formula & symmetry & theory & polaronic electron mass [m_e] \\
\hline
MnSn$_{2}$(CN)$_{6}$ & C2/m & ML-r²SCAN+rVV10 and r²SCAN & 3.13 \\
Pd(O2)Cl2 & P-1 & ML-r²SCAN+rVV10 and r²SCAN & 2.72 \\
MgZnPt2N4 & P-3m1 & ML-r²SCAN & 0.51 \\
BiSr$_{2}$NbO$_{6}$ & R3 & ML-r²SCAN & 2.94 \\
Fr$_{2}$As$_{3}$ & Fmmm & ML-r²SCAN+rVV10 and r²SCAN & 0.69 \\
PbClF & P4/nmm & ML-r²SCAN+rVV10 and r²SCAN & 0.90 \\
NiGa2O4 & P4122 & ML-r²SCAN & 0.335 \\
Ba$_{6}$MgHf(BO$_{3}$)$_{6}$ & R$\bar{3}$ & ML-r²SCAN & 6.5 \\
Bi10Te6SeS2O6 & Pmm2 & ML-r²SCAN+rVV10 and r²SCAN & 0.284 \\
MgB$_{2}$C$_{2}$ & Pnnm & ML-r²SCAN & 0.77 \\
YBi$_{2}$O$_{4}$Cl & P4/mmm & ML-r²SCAN & 0.370 \\
Sc4Zr3O12 & P-1 & ML-r²SCAN & 9.9 \\
Li$_{2}$CdGeS$_{4}$ & I$\bar{4}$2m & ML-r²SCAN & 0.380 \\
AlSi$_{2}$Te$_{3}$ & P2$_{1}$/m & ML-r²SCAN+rVV10 and r²SCAN & 0.41 \\
GeSiB$_{5}$ & Ama2 & ML-r²SCAN & 0.44 \\
Ag$_{2}$HfI$_{6}$ & P$\bar{6}$2m & ML-r²SCAN & 2.05 \\